Rough figures, taken from calculations and perturbed at random

| formula | symmetry | system | method | remark | result |
|---|---|---|---|---|---|
| monoclinic HfO2 | P21/c | complex of a Ca atom occupying a Hf site and an O vacancy | approximate HSE06 | - | (0/-1) level measured from the valence band maximum 4.17 eV |
| diamond | - | nitrogen in place of one carbon atom next to a nitrogen atom occupying a carbon site | approximate HSE06 | - | binding energy at E_F = the conduction band's bottom 2.64 eV |
| wurtzite AlN | - | Ga_Al substitution next to a hydrogen atom at an interstitial site | approximate HSE06 | - | +1/-1 level, VBM-referenced 3.46 eV |
| zincite (ZnO) | - | Ga at a site normally held by Zn and N at a site normally held by O on neighbouring sites | approximate HSE06 | - | binding energy evaluated at mid-gap 0.81 eV |
| wurtzite GaN | P63mc | Zn on Ga's site next to interstitial F | approximate HSE06 | Zn_Ga–F_i(+1) can rearrange into a lower defect; Zn_Ga–F_i can rearrange into a lower defect; F_i can rearrange into a lower defect | reaction energy gain for Zn_Ga(0) + F_i(+1) → Zn_Ga–F_i(+1) 0.29 eV |
| alpha-Al2O3 | R-3c | complex of substitutional C on the O sublattice and Ca in place of one Al atom | approximate HSE06 | the host may rearrange around C_O–Ca_Al(+2) | position of the +2/+1 level above the VBM 3.05 eV |
| 4H-SiC | - | first-neighbour pair formed by As occupying one Si site and Cl at a site normally held by C | approximate HSE06 | - | energy lowering upon pairing, As_Si(+1) + Cl_C(+2) → As_Si–Cl_C(+3) -0.4 eV |
| m-ZrO2 | - | Mg on Zr's site next to Ta on Zr's site | approximate HSE06 | the host may rearrange around Mg_Zr–Ta_Zr(+1) | +1/-1 charge-state transition energy above the VBM 0.87 eV |
| Hf0.5Zr0.5O2 in hafnia's polar orthorhombic form, with Hf and Zr in alternate (001) planes | - | Si_Hf-Si_Hf complex | approximate HSE06 | some electrons of Si_Hf–Si_Hf(-2) may be the host's own | energy lowering upon pairing, Si_Hf(-1) + Si_Hf(-1) → Si_Hf–Si_Hf(-2) 1.22 eV |
| fcc Ir | - | Au on the Ir site paired with a Ir vacancy | approximate r2SCAN | - | migration barrier (in all three dimensions) 2.61 eV |
| diamond cubic Si | Fd-3m | interstitial C and In on the Si sublattice side by side | approximate HSE06 | - | reaction energy gain for In_Si(-1) + C_i(0) → In_Si–C_i(-1) 1.28 eV |
| zinc-blende InP | F-43m | O_P substitutional defect paired with the P-on-In substitution at nearest-neighbour distance | approximate HSE06 | - | binding energy (positive if they attract) (O_P(+1) + P_In(+2) → O_P–P_In(+3)) 0.39 eV |
| garnet Y$_{3}$Al$_{5}$O$_{12}$ | Ia$\bar{3}$d | interstitial vanadium diffusion, doubly positive, unpaired electrons: 3 | approximate HSE06 | - | 3D migration energy barrier E$_{m}$ 0.94 eV |
| cubic Y2O3 | Ia-3 | Al on Y's site next to Zr on Y's site | approximate HSE06 | - | charge transition level (0/-1) below the conduction band minimum 0.74 eV |
| wurtzite BeO | - | B_Be-V_Be complex | approximate HSE06 | some electrons of B_Be–v_Be(-5) may be the host's own; B_Be–v_Be(-5) may not be converged; B_Be(-4) can rearrange into a lower defect; B_Be(-4) may not be converged | binding energy (positive if they attract) (Fermi level at the conduction band's bottom) -3.04 eV |
| β-Ga2O3 | - | F_O-V_Ga pair | approximate HSE06 | v_Ga(+2) can rearrange into a lower defect; the host may rearrange around v_Ga(+2); v_Ga can rearrange into a lower defect | pair binding energy for a Fermi level at the host's own trapped hole's level -0.63 eV |